{"compound": "Se21H14BrNO", "space_group": "P-1", "method": "ML-r²SCAN + spin-orbit coupling", "valence-band spin-splitting energy [meV]": 0.00}
{"compound": "hexagonal yttrium indium oxide", "space_group": "P6_3/mmc, No. 194", "method": "ML-r²SCAN + spin-orbit coupling", "valence-band spin-splitting energy [meV]": 0.00}
{"compound": "monoclinic C9H17SO3", "space_group": "P2/m, No. 10", "method": "ML-r²SCAN + spin-orbit coupling", "valence-band spin-splitting energy [meV]": 0.00}
{"compound": "orthorhombic Cs2HfO2(O2)", "space_group": "Cmcm, No. 63", "method": "ML-r²SCAN + spin-orbit coupling", "valence-band spin-splitting energy [meV]": 0.00}
{"compound": "triclinic MgAuF5 (magnesium gold fluoride)", "space_group": "P-1, No. 2", "method": "ML-r²SCAN + spin-orbit coupling", "valence-band spin-splitting energy [meV]": 0.00}
{"compound": "tetragonal NiLa2O2F4", "space_group": "I4/mmm, No. 139", "method": "ML-r²SCAN + spin-orbit coupling", "valence-band spin-splitting energy [meV]": 0.00}
{"compound": "triclinic C13H13Te3N2O4Se", "space_group": "P-1, No. 2", "method": "ML-r²SCAN + spin-orbit coupling", "valence-band spin-splitting energy [meV]": 0.00}
{"compound": "tetragonal C10H9AsO5Mo", "space_group": "P4_2/nnm, No. 134", "method": "ML-r²SCAN + spin-orbit coupling", "valence-band spin-splitting energy [meV]": 0.00}
{"compound": "monoclinic CsLiBi2O4 (cesium lithium bismuth oxide)", "space_group": "C2, No. 5", "method": "ML-r²SCAN + spin-orbit coupling", "valence-band spin-splitting energy [meV]": 4.47}
{"compound": "tetragonal Ba3ZrTa4O15 (barium zirconium tantalum oxide)", "space_group": "P4bm, No. 100", "method": "ML-r²SCAN + spin-orbit coupling", "valence-band spin-splitting energy [meV]": 0.00}
{"compound": "triclinic N20H16Cl2O4Te2", "space_group": "P-1, No. 2", "method": "ML-r²SCAN + spin-orbit coupling", "valence-band spin-splitting energy [meV]": 0.00}
{"compound": "trigonal CsAgTiF6 (cesium silver titanium fluoride)", "space_group": "P312, No. 149", "method": "ML-r²SCAN + spin-orbit coupling", "valence-band spin-splitting energy [meV]": 3.54}
{"compound": "orthorhombic BaPtAs2O7", "space_group": "Pnma, No. 62", "method": "ML-r²SCAN + spin-orbit coupling", "valence-band spin-splitting energy [meV]": 0.00}
{"compound": "tetragonal Ca2LaGaTe5 (calcium lanthanum gallium telluride)", "space_group": "I-4m2, No. 119", "method": "ML-r²SCAN + spin-orbit coupling", "valence-band spin-splitting energy [meV]": 0.00}
{"compound": "orthorhombic zinc selenite", "space_group": "Pnma, No. 62", "method": "ML-r²SCAN + spin-orbit coupling", "valence-band spin-splitting energy [meV]": 0.00}
{"compound": "triclinic Cs2RbNb3W3O18", "space_group": "P1, No. 1", "method": "ML-r²SCAN + spin-orbit coupling", "valence-band spin-splitting energy [meV]": 0.39}
{"compound": "triclinic K3Rb3Sn2F14 (potassium rubidium tin fluoride)", "space_group": "P-1, No. 2", "method": "ML-r²SCAN + spin-orbit coupling", "valence-band spin-splitting energy [meV]": 0.00}
{"compound": "C13H17BrN4O3", "space_group": "P-1", "method": "ML-r²SCAN + spin-orbit coupling", "valence-band spin-splitting energy [meV]": 0.00}
{"compound": "monoclinic SrLa3ScPtS9", "space_group": "C2/c, No. 15", "method": "ML-r²SCAN + spin-orbit coupling", "valence-band spin-splitting energy [meV]": 0.00}
{"compound": "rhombohedral Cs4Bi2CdF12 (cesium bismuth cadmium fluoride)", "space_group": "R-3m, No. 166", "method": "ML-r²SCAN + spin-orbit coupling", "valence-band spin-splitting energy [meV]": 0.00}
{"compound": "monoclinic KAuCl2Br2", "space_group": "P2_1/c, No. 14", "method": "ML-r²SCAN + spin-orbit coupling", "valence-band spin-splitting energy [meV]": 0.00}
{"compound": "tetragonal K7O2Br3", "space_group": "I4/mmm, No. 139", "method": "ML-r²SCAN + spin-orbit coupling", "valence-band spin-splitting energy [meV]": 0.00}
{"compound": "KNaS", "space_group": "P4/nmm", "method": "ML-r²SCAN + spin-orbit coupling", "valence-band spin-splitting energy [meV]": 0.00}
{"compound": "Cs2SnS3", "space_group": "Fdd2", "method": "ML-r²SCAN + spin-orbit coupling", "valence-band spin-splitting energy [meV]": 0.09}
{"compound": "triclinic Ga14H14Cl2MgN2O", "space_group": "P-1, No. 2", "method": "ML-r²SCAN + spin-orbit coupling", "valence-band spin-splitting energy [meV]": 0.00}
{"compound": "Sb(SeH)Se", "space_group": "Pnma", "method": "ML-r²SCAN + spin-orbit coupling", "valence-band spin-splitting energy [meV]": 0.00}
{"compound": "rhombohedral BaPbHf2(BO3)4", "space_group": "R-3, No. 148", "method": "ML-r²SCAN + spin-orbit coupling", "valence-band spin-splitting energy [meV]": 0.00}
{"compound": "monoclinic TlTaSe4 (thallium tantalum selenide)", "space_group": "C2/c, No. 15", "method": "ML-r²SCAN + spin-orbit coupling", "valence-band spin-splitting energy [meV]": 0.00}
{"compound": "triclinic Ge21H44LiRh3Mn2", "space_group": "P1, No. 1", "method": "ML-r²SCAN + spin-orbit coupling", "valence-band spin-splitting energy [meV]": 6.31}
{"compound": "BaNb2O6", "space_group": "Pbcn", "method": "ML-r²SCAN + spin-orbit coupling", "valence-band spin-splitting energy [meV]": 0.00}
{"compound": "triclinic B9H10N4O4", "space_group": "P-1, No. 2", "method": "ML-r²SCAN + spin-orbit coupling", "valence-band spin-splitting energy [meV]": 0.00}
{"compound": "C16H13BrO", "space_group": "P-1", "method": "ML-r²SCAN + spin-orbit coupling", "valence-band spin-splitting energy [meV]": 0.00}